Output of a DFT surrogate for known or invented materials.

| Crystal | Functional | GB segregation free energy [eV] |
|---|---|---|
| Sr in the Ti matrix (T = 900 K) | ML-r²SCAN | -0.46 |
| Au in the Cu matrix (T = 850 K) | ML-r²SCAN | -0.32 |
| Al in the Ru matrix (T = 800 K) | ML-r²SCAN | -0.36 |
| Re in the Pd matrix (T = 400 K) | ML-r²SCAN | -0.19 |
| K in the Mo matrix (T = 700 K) | ML-r²SCAN | -2.26 |
| Zn in the Al matrix (T = 900 K) | ML-r²SCAN | -0.16 |
| F in the Rh matrix (T = 700 K) | ML-r²SCAN | -1.36 |
| Tc in the Ru matrix (T = 900 K) | ML-r²SCAN | -0.10 |